Rough figures, taken from calculations and perturbed at random

Calculations on substitutional Y on the Al sublattice in alpha-Al2O3 (R-3c) with approximate HSE06 yield a transition level above valence band (+1/0) of 0.58 eV.

Calculations on the Si_Hf-Ta_Hf pair in polar orthorhombic HfO2 with approximate HSE06 yield a thermodynamic -1/-2 level above the valence band of 5.29 eV.

With approximate HSE06, we obtain for Ga on Zr's site next to Sr on Zr's site in m-ZrO2 (remark: the host may rearrange around Ga_Zr–Sr_Zr(-1)) a transition level above valence band (-1/-3) of 2.1 eV.